ML-r²SCAN+rVV10 gives cubic W3Cu(211) surface (Pm-3n) a surface energy per unit area of 3.4 J/m^2.

ML-r²SCAN gives orthorhombic GaRuO4 (Pnc2) a predicted electronic band gap of 0.5 eV.

ML-r²SCAN+rVV10 on a learned potential's paths gives Ag vacancy diffusion in orthorhombic Ag2BeSnSe4 (Pmn2_1) (path: the easiest) a diffusion barrier of 0.4 eV.

ML-r²SCAN gives cubic NbMn4Ru(210) surface (F-43m) a surface energy per unit area of 2.3 J/m^2.

ML-r²SCAN+rVV10 gives monoclinic Rb2TlRhBr6 (P2_1/c) a ΔHf of -1.2 eV per atom.

ML-r²SCAN and HSE06 gives rhombohedral Mg2In3TiS8 (R-3m) a static εr of 12.

ML-r²SCAN predicts that orthorhombic Sc3HfIr2 (Pmc2_1) has an ωp of 2.2 eV.

ML-r²SCAN predicts that the crystalline PdRe–a-HfSiO4 interface, interfacial oxygen 2 nm⁻² (remark: a learned potential made the glass; this method failed a lab check) has an effective gate work function φm,eff of 5.1 eV.

ML-r²SCAN predicts that orthorhombic Ti3RhN(112) surface (Imma) has a work function of 3.0 eV.

ML-r²SCAN+rVV10 with HSE06 band edges gives LaOF (001) [P4/nmm] covered by MgSe2 (100) [Pa-3] a VBM of MgSe2 relative to LaOF of 2.1 eV.

ML-HSE predicts that hexagonal Mg6Cd4H2O11 (P6_3mc) has a predicted electronic band gap of 2.9 eV.

ML-r²SCAN gives orthorhombic Ti3Cu2MoPt (Cmm2) an ωp of 3.0 eV.

ML-r²SCAN gives hexagonal Zn3WO5(0001) surface (P-62m) a work function of 4.7 eV.

ML-r²SCAN gives trigonal Ba4SrZn5PbF22 (P3) an electronic part of the relative permittivity (εel) of 2.6.

ML-r²SCAN gives Ra6Cs14MgTl18 (Pm-3) a me* of 0.9 m_e.

an ML model of a dielectric-dependent hybrid + SOC gives Ba0.5Sr0.5Hf0.25Ge0.75O3/NaTaO3 on LaScO3(001) (remark: this method failed a lab check) a VBM of Ba0.5Sr0.5Hf0.25Ge0.75O3 relative to NaTaO3 of 0.2 eV.

ML-r²SCAN with HSE06 band edges gives substitutional O on the Cl site (O_Cl) in cubic CaCl2 (Fm-3m) (remark: further charges may be stable) a trap level Et − Ev (0/1-) of 2.0 eV.

ML-r²SCAN gives orthorhombic Zr3Ir2CuZn2Al (Amm2) an ωp of 3.5 eV.

ML-r²SCAN+rVV10 gives the (100) surface of Sr8ScCuTe24 (P4/nbm) (from the bulk band edges) a VBM depth below vacuum of 4.5 eV.

ML-r²SCAN predicts that hexagonal InWO3 (P6_322) has a predicted electronic band gap of 0.0 eV.

ML-r²SCAN+rVV10 predicts that tetragonal HgCa4O5 (I4/m) has a B0 of 123 GPa.

ML-RPBE gives the (001) surface of MoAl2 (Fddd) an E_ads(N) from RPBE of -0.8 eV.

ML-HSE gives interstitial H in TiO2 (P21/c) (remark: further charges may be stable) a trap level Et − Ev (1+/0) of 3.3 eV.

ML-HSE gives orthorhombic Ag16HgRhBr6F15 (P2_12_12_1) a predicted electronic band gap of 1.7 eV.